Crystal, Space group, System, Method, Cv-weighted anharmonic phonon linewidth as % of frequency
monoclinic LaGaSe2 (lanthanum gallium selenide), "Cm, monoclinic", calculated at 300 K, ML-r2SCAN+rVV10, 1.60